Learned estimates of DFT results for known or invented materials (not first-principles results):

- Ba2AcHfSe4 (P2/m): ML-DFT-HSE06 estimated electronic band gap 0.00 eV
- Ba2Hf3O8 (C2/m): ML-DD-r²SCANH with spin-orbit coupling estimated electronic band gap 6.92 eV
- ZnIn2SiP4 (Pmn21): ML-G0W0 with spin-orbit coupling estimated electronic band gap 2.19 eV
- La5C2Cl9 (P-1): ML-DFT-HSE06 estimated electronic band gap 2.47 eV
- NaCl (sodium chloride) (Pm-3m): ML-DFT-HSE06 estimated electronic band gap 5.97 eV
- Tl3PaPu2S6 (C2/m): ML-DFT-HSE06 estimated electronic band gap 0.12 eV
- C10H10BiBr5N2 (P-1): ML-DFT-HSE06 estimated electronic band gap 3.38 eV
- ZnFeON (Pca21): ML-DFT-HSE06 estimated electronic band gap 2.77 eV
- AgGa3Sn (Fmmm): ML-DFT-HSE06 estimated electronic band gap 0.00 eV
- C3H6KO7P (P212121): ML-DFT-HSE06 estimated electronic band gap 6.64 eV
- Cs3CoCl5 (Pnma): ML-DFT-HSE06 estimated electronic band gap 4.72 eV
- HgHfF6 (R-3): ML-DFT-HSE06 estimated electronic band gap 5.57 eV